Q: What does ML-r2SCAN give for the (001) face of Mg3FeInN4 (P-42m, #111)?
A: The ionization energy is 3.6 eV.

Q: What does ML-r2SCAN with HSE06 band edges give for the ZrSi2/GaN(0001) contact (remark: this method failed a lab check)?
A: The electron barrier is 0.5 eV.

Q: What does ML-r2SCAN give for Sr2SnO2S2 (P4_2/mmc, #131)?
A: The formation energy is -2.1 eV per atom.

Task: estimate the ML-r2SCAN with HSE06's shift result for amorphous Ge12P4Se77S7 (remark: a learned potential made the glass; this method failed a lab check).
Answer: estimated Tauc gap 1.7 eV

Q: What does an ML model of a dielectric-dependent hybrid + SOC give for YIn0.5Al0.5O3/LaLuS3, pseudomorphic on PrScO3(001) (remark: this method failed a lab check)?
A: The electron barrier from the first layer into the second is -0.6 eV.

Q: What does ML-r2SCAN+rVV10 with HSE06 band edges give for 1L MoS2 contacted by Tl(0001) (remark: this method failed a lab check)?
A: The electron barrier is 0.2 eV.

Task: estimate the ML-r2SCAN+U result for the (31-1) surface of NiPdO3 (C2/c) (from the bulk band edges).
Answer: ionization energy 6.7 eV

Task: estimate the ML-r2SCAN+rVV10 with HSE06 band edges result for Pm-3m MgPd(110) on F-43m ZnTe(110), fit 2 (remark: this method failed a lab check).
Answer: electron barrier 1.0 eV

Task: estimate the ML-r2SCAN with HSE06's shift result for amorphous Zr0.83Y0.08B0.09O1.123N0.528 (remark: a learned potential made the glass; this method failed a lab check).
Answer: estimated Tauc gap 3.4 eV

Task: estimate the ML-r2SCAN result for the (110) face of Sm2BeO4 (Pna2_1, #33) (from the bulk band edges) (remark: 4f levels left out).
Answer: ionization energy 5.4 eV

Q: What does ML-r2SCAN give for the ZrSi/InAlAs2(110) contact?
A: The interface energy is 0.8 J/m².

Task: estimate the ML-r2SCAN+rVV10 result for Rb12Ag4Ge2Br17Cl3 (Pca2_1, #29).
Answer: estimated band gap 2.8 eV